Estimates for ideal, clean interfaces

{"compound": "film of Ti (0001) on rutile-type RuO2 (110)", "method": "ML-predicted r2SCAN+rVV10", "remark": "this method has passed no lab check, and failed one on pairs that react", "ideal work of separation (W_sep) [J m-2]": 7.2}
{"compound": "rhombohedral Bi3Se4 (0001)/hexagonal TaB2 (10-11) interface", "method": "ML-predicted r2SCAN+rVV10", "separation work [J m-2]": 0.9}
{"compound": "film of Ga (010) on MnP-type IrSi (011)", "method": "ML-predicted r2SCAN+rVV10", "remark": "this method has passed no lab check, and failed one on pairs that react", "ideal work of separation (W_sep) [J m-2]": 2.4}
{"compound": "Pm-3m Fe4N(111) on Pnma Sr2Ge(100)", "method": "ML-predicted r2SCAN+rVV10", "remark": "this method failed a lab check: work of separation", "separation work [J m-2]": 1.3}
{"compound": "Sr(001) on RuO2(110) (rutile structure)", "method": "ML-predicted r2SCAN+rVV10", "remark": "this method has passed no lab check, and failed one on pairs that react", "ideal work of separation (W_sep) [J m-2]": 3.2}
{"compound": "tetragonal TaRu (111)/tetragonal ThOTe (001) interface", "method": "ML-predicted r2SCAN+rVV10", "remark": "this method failed a lab check: work of separation", "separation work [J m-2]": 1.7}
{"compound": "Pm-3m LuPd(111) on Pm-3m SrMg(110)", "method": "ML-predicted r2SCAN+rVV10", "separation work [J m-2]": 1.9}
{"compound": "rhombohedral PdCoO2 (0001)/cubic GaSb (111)B interface", "method": "ML-predicted r2SCAN+rVV10", "remark": "this method failed a lab check: work of separation", "separation work [J m-2]": 3.5}
{"compound": "Ni(111) on ZrSi2(001) (C49 structure)", "method": "ML-predicted r2SCAN+rVV10", "remark": "this method has passed no lab check, and failed one on pairs that react", "ideal work of separation (W_sep) [J m-2]": 4}
{"compound": "Im-3m W(100) on P63/m Nb3Te4(10-10)", "method": "ML-predicted r2SCAN+rVV10", "separation work [J m-2]": 2.8}
{"compound": "film of CuAu (101) on tugarinovite-type MoO2 (100)", "method": "ML-predicted r2SCAN+rVV10", "remark": "this method has passed no lab check, and failed one on pairs that react", "ideal work of separation (W_sep) [J m-2]": 1.3}
{"compound": "P-31m Ta2N(0001) on R-3m CaCN2(01-12)", "method": "ML-predicted r2SCAN+rVV10", "remark": "this method failed a lab check: work of separation", "separation work [J m-2]": 1.4}
{"compound": "P63mc MoN(10-10) on Fm-3m Au(100)", "method": "ML-predicted r2SCAN+rVV10", "separation work [J m-2]": 2.3}
{"compound": "Na(110) on VC(001) (rock salt structure)", "method": "ML-predicted r2SCAN+rVV10", "remark": "this method has passed no lab check, and failed one on pairs that react", "ideal work of separation (W_sep) [J m-2]": 1.1}
{"compound": "CaCu5-type YCo5 (0001)/orthorhombic Si2CN4 (100) interface", "method": "ML-predicted r2SCAN+rVV10", "remark": "this method failed a lab check: work of separation", "separation work [J m-2]": 1.9}
{"compound": "cubic Si (100)/monoclinic PbTi3O7 (001) interface", "method": "ML-predicted r2SCAN+rVV10", "separation work [J m-2]": 1.8}